ML-r2SCAN+rVV10 with HSE06 band edges predicts that the Ir(110)/ML HfS₂ junction (remark: this method failed a lab check) has a Schottky barrier height for electrons of 0.60 eV. ML-r2SCAN on a learned potential's paths predicts that vacancy-mediated nickel self-diffusion in NiO (P4₂/m, #84) (ion charge: 2, path: the easiest) has a migration energy barrier of 1.06 eV. ML-DFT-HSE06 gives Hf₃Cd₃Ga₆GeO₂₀ (P1, #1) (remark: without LO-TO splitting) a highest optical phonon frequency at Γ of 817 cm⁻¹. ML-DFT-r2SCAN gives La₂Hf₂Ti₂Si₃B₃ (C2/m, #12) a compression modulus of 118 GPa. ML-DFT-r2SCAN predicts that Sc₃Ga₅Pd₁₀ (P3̄m1, #164) has a plasma frequency ω_p of 3.83 eV. ML-DFT-HSE06 gives Be₈BCl₃F₁₆ (Pmm2, #25) an ε_∞ of 1.93. ML-r2SCAN+rVV10 with HSE06 band edges predicts that Fd-3m MgRh2O4(110) on I4/mmm Ba4Sb2O(001) has a valence-band edge of MgRh₂O₄ above that of Ba₄Sb₂O of -1.60 eV. ML-DFT-r2SCAN gives FrK2Sb (Fm-3m) a static dielectric constant ε_0 of 15.9.